Estimates, from a fitted model

For each compound: ML-estimated band gap energy [eV]; ML-estimated total thermal conductivity [W/(m K)]; ML-estimated melting temperature [K]; ML-estimated Debye temperature θ_D [kelvins]
FeV₀.₉₅Ga₀.₀₅O₄, 1.8 4.83 1427 507
Al4Si0.7C0.3Bi3O (space group Cmc21), 0.72 2.23 1017 232
ZnAsS3 (space group C2/m), 2.4 1.64 836 244
Ba₀.₀₉₄Pb₁.₇₈₆Sb₁₅O₃₂, 3.3 3.30 1370 358
SrAl0.98Ga0.02SiH, 0.62 4.29 1101 405
Y0.7In0.3Fe2Cu4O8, 1.5 2.85 1455 431
ZnTiGd₂S₆, 1.1 0.96 1498 304
CoO0.75C1.25S2N2, 2.4 4.03 633 249